The numbers that follow are not calculations or measurements: all are machine-learned estimates of what the specified method would give. Some random noise has been added.

System: an overlayer of zinc(0001) on tantalum monoboride (111) with 8.6 atoms of Si per square nanometre at the buried interface (remark: this method has passed no lab check, and failed one on pairs that react); functional: estimated r²SCAN+rVV10; relaxed separation work: 1.0 J m-2.
The estimated HSE06 number for the binding energy (positive if they attract) (between neutral defects) of the In_Si–Ni_Si center in diamond cubic silicon (Fd-3m, no. 227) is 1.0 eV.
As for rhodium(001) in contact with lanthanum phosphate (010) across an interface containing S at a coverage of 0.50 ML (remark: not checked against measurements), the relaxed work of separation (cost per unit area of detaching the film, with the impurity on the more favourable face) with estimated r²SCAN comes out at about 0.01 J m-2.
Method: estimated r²SCAN; property: segregation energy (energy change on moving the dopant from inside the semiconductor to its most stable interface site); structure: the Sc_i defect at the interface of CuGa<sub>2</sub> (relaxed from COD 1524302) on silicon(111) (remark: an idealized interface); value: about -2.0 eV.
In the estimated HSE06 description of the nitrogen-tungsten pair (Nᵢ–W(Si)) in zincblende Si₀.₅Ge₀.₅ (F4̄3m, No. 216, ordered alloy), the pairing energy (> 0 is attractive) for neutral defects is about 2.1 eV.
In the case of hafnium incorporated on the zinc sublattice adjacent to nitrogen incorporated on the oxygen sublattice in B4 zinc monoxide, the complex binding energy for neutral defects (positive means attraction) from estimated HSE06 is about 2.28 eV.
In the case of the chromium(110)/niobium nitride (001) interface after the addition of 1.7 atoms of C per square nanometre (remark: this method has passed no lab check, and failed one on pairs that react), the relaxed separation energy per unit area from estimated r²SCAN+rVV10 is about 2.59 J m-2.
The table lists the estimated HSE06 trapping energy (energy released when the neutral cluster binds one more neutral interstitial) for a vacancy whose nearest neighbours include two Te in diamond cubic Si (Fd-3m) with the Cu interstitial attached as 3.2 eV.
According to estimated r²SCAN, the interfacial work of separation (both surfaces relaxed, impurity retained by the one that binds it more strongly) for ruthenium(0001)/yttrium orthosilicate (-111) with 6.6 atoms of H per square nanometre between film and substrate (remark: not checked against measurements) equals 0.68 J m-2.
Entry for an extra Ti atom on the monolayer with a single Hf adatom as its nearest neighbour in monolayer tungsten disulfide (remark: all defects neutral): estimated HSE06 defect-pair binding energy = 1.1 eV.
In the estimated r²SCAN description of an interstitial Au atom sitting between the Sc<sub>3</sub>In film and the silicon(110) surface (remark: an idealized interface), the minimum segregation energy (interface minus semiconductor interior, at the most favourable site) is -2.6 eV.
With the estimated HSE06 functional, the binding energy (positive if they attract) (between neutral defects) for Sc substituting for Si adjacent to Fe substituting for Si in zinc-blende SiGe (F-43m, chemically ordered alloy) works out to 0.6 eV.
The estimated HSE06 number for the binding energy (positive if they attract) (between neutral defects) of Y on Si's site next to interstitial vanadium in zinc-blende SiGe (F-43m, an ordered alloy) is 2.53 eV.
For substitutional F paired with substitutional vanadium in Si (silicon), the estimated HSE06 complex binding energy (positive means attraction) for neutral pair from neutral constituents is about 2.1 eV.
For a system consisting of interstitial O held at a vacant site bordered by two Mg in substitutional positions in diamond cubic Si (Fd-3m), the estimated HSE06 trap binding energy (last interstitial only, all species neutral, positive if trapped) is about 2.52 eV.
